Estimates, from a fitted model

ML-estimated enthalpy of formation [eV/atom]:
MoPbS3O10 = -1.46
Cs2S0.04Cr3.96O13 = -1.79
Pt3Si = -0.59
Rb6BaC6O13 = -1.86
BaAlTiO4F (C2/c) = -3.51
MgHClO = -2.08
SnIn6Te10 = -0.39
Na2CaMg2H8 = -0.34
Ca3Ti2O7 = -3.42
RhBr3 = -0.59
As2Se5 = -0.08
Tl5S3 = -0.33
AlSe = -0.98
Rb2Ba2O3 = -2.13
Fe4Pd3 = -0.11
Ta2S3O14 = -2.03
La2TeWO5 = -2.88
NiW6O13 = -1.93
EuAlSiO5 = -3.42
KReO2F4 = -2.27
CrPd4 (I4/m) = -0.10
CsCa3H7 = -0.56
H3S3B8 = -0.24
FPd3 = -0.52